# Surrogate-model predictions for possibly hypothetical materials

With ML-r²SCAN, we obtain for the a-SiO2/a-HfO2 interface with Y–Nd oxide interlayer (cation ratio 75:25) (remark: a learned potential made the glass; this method failed a lab check; the HfO2 is largely crystalline) a threshold shift of -0.447 V.

With ML-r²SCAN, we obtain for the a-SiO2/a-HfO2 interface with Na–Sn oxide interlayer (cation ratio 75:25) (remark: a learned potential made the glass; this method failed a lab check; the HfO2 is largely crystalline) a threshold shift of -1.262 V.

Calculations on a-SiO2/a-HfO2 (Y oxide layer, 10.9×10¹⁴ cations cm⁻²) with ML-r²SCAN (remark: a learned potential made the glass; this method failed a lab check; the HfO2 is largely crystalline) yield a threshold shift of -0.389 V.

Calculations on an amorphous SiO2/HfO2 stack with a layer of promethium oxide with ML-r²SCAN (remark: a learned potential made the glass; this method failed a lab check; the HfO2 is largely crystalline) yield a threshold shift of -0.546 V.

Calculations on the a-SiO2/a-HfO2 interface with Pm–Ba oxide interlayer (cation ratio 75:25) with ML-r²SCAN (remark: a learned potential made the glass; this method failed a lab check; the HfO2 is largely crystalline) yield a threshold shift of -0.825 V.

Calculations on the a-SiO2/a-HfO2 interface with Te–Lu oxide interlayer (cation ratio 75:25) with ML-r²SCAN (remark: a learned potential made the glass; this method failed a lab check; the HfO2 is largely crystalline) yield a threshold shift of -0.676 V.

With ML-r²SCAN, we obtain for the a-SiO2/a-HfO2 interface with Lu–Sr oxide interlayer (cation ratio 50:50) (remark: a learned potential made the glass; this method failed a lab check; the HfO2 is largely crystalline) a threshold shift of -0.751 V.

Calculations on the a-SiO2/a-HfO2 interface with Nd–Zr oxide interlayer (cation ratio 75:25) with ML-r²SCAN (remark: a learned potential made the glass; this method failed a lab check; the HfO2 is largely crystalline) yield a threshold shift of -0.464 V.

Calculations on the a-SiO2/a-HfO2 interface with Be–Tc oxide interlayer (cation ratio 75:25) with ML-r²SCAN (remark: a learned potential made the glass; this method failed a lab check; the HfO2 is largely crystalline) yield a threshold shift of -0.003 V.

Calculations on the a-SiO2/a-HfO2 interface with Tb–Pr oxide interlayer (cation ratio 75:25) with ML-r²SCAN (remark: a learned potential made the glass; this method failed a lab check; the HfO2 is largely crystalline) yield a threshold shift of -0.470 V.

With ML-r²SCAN, we obtain for amorphous SiO2/HfO2 with an oxide layer of 75% Tb and 25% Ti (remark: a learned potential made the glass; this method failed a lab check; the HfO2 is largely crystalline) a threshold shift of -0.299 V.

With ML-r²SCAN, we obtain for amorphous SiO2/HfO2 with an oxide layer of Te (remark: a learned potential made the glass; this method failed a lab check; the HfO2 is largely crystalline) a threshold shift of -0.913 V.

With ML-r²SCAN, we obtain for a-SiO2/a-HfO2 (Sc oxide layer, 3.6×10¹⁴ cations cm⁻²) (remark: a learned potential made the glass; this method failed a lab check; the HfO2 is largely crystalline) a threshold shift of -0.118 V.

Calculations on the a-SiO2/a-HfO2 interface with W–Th oxide interlayer (cation ratio 75:25) with ML-r²SCAN (remark: a learned potential made the glass; this method failed a lab check; the HfO2 is largely crystalline) yield a threshold shift of -0.235 V.

With ML-r²SCAN, we obtain for the a-SiO2/a-HfO2 interface with Ti–Th oxide interlayer (cation ratio 50:50) (remark: a learned potential made the glass; this method failed a lab check; the HfO2 is largely crystalline) a threshold shift of -0.217 V.

Calculations on the a-SiO2/a-HfO2 interface with Ta–Po oxide interlayer (cation ratio 75:25) with ML-r²SCAN (remark: a learned potential made the glass; this method failed a lab check; the HfO2 is largely crystalline) yield a threshold shift of -0.675 V.

Calculations on the a-SiO2/a-HfO2 interface with Na–Sr oxide interlayer (cation ratio 75:25) with ML-r²SCAN (remark: a learned potential made the glass; this method failed a lab check; the HfO2 is largely crystalline) yield a threshold shift of -1.528 V.

With ML-r²SCAN, we obtain for the a-SiO2/a-HfO2 interface with W–Zr oxide interlayer (cation ratio 75:25) (remark: a learned potential made the glass; this method failed a lab check; the HfO2 is largely crystalline) a threshold shift of -0.177 V.

Calculations on amorphous SiO2/HfO2 with an oxide layer of Ho, at 10.9×10¹⁴ cations/cm² with ML-r²SCAN (remark: a learned potential made the glass; this method failed a lab check; the HfO2 is largely crystalline) yield a threshold shift of -0.340 V.

With ML-r²SCAN, we obtain for the a-SiO2/a-HfO2 interface with Ac–Tl oxide interlayer (cation ratio 75:25) (remark: a learned potential made the glass; this method failed a lab check; the HfO2 is largely crystalline) a threshold shift of -0.776 V.

With ML-r²SCAN, we obtain for amorphous SiO2/HfO2 with an oxide layer of 75% Cs and 25% Al (remark: a learned potential made the glass; this method failed a lab check; the HfO2 is largely crystalline) a threshold shift of -1.750 V.

Calculations on the a-SiO2/a-HfO2 interface with Ce–P oxide interlayer (cation ratio 75:25) with ML-r²SCAN (remark: a learned potential made the glass; this method failed a lab check; the HfO2 is largely crystalline) yield a threshold shift of -0.562 V.

Calculations on the a-SiO2/a-HfO2 interface with Ba–Gd oxide interlayer (cation ratio 75:25) with ML-r²SCAN (remark: a learned potential made the glass; this method failed a lab check; the HfO2 is largely crystalline) yield a threshold shift of -1.159 V.

Calculations on the a-SiO2/a-HfO2 interface with Ge–Pa oxide interlayer (cation ratio 75:25) with ML-r²SCAN (remark: a learned potential made the glass; this method failed a lab check; the HfO2 is largely crystalline) yield a threshold shift of -0.129 V.